Compound	Symmetry	Method	Result
Hf6CuGa(211)	No. 200	ML-DFT (LDA)	surface energy 2.1 J/m²
amorphous As0.5Se0.44S0.06	-	an ML model of a learned potential	density ρ 4.2 g/cm³
Pt3Sn(111) contact to monolayer MoSi2N4	-	ML-r2SCAN+rVV10	unrelaxed W_sep 0.5 J/m²
NiAs2 contact to AlGaN2(0001)	-	ML-DFT-r2SCAN	interfacial energy 1.7 J/m²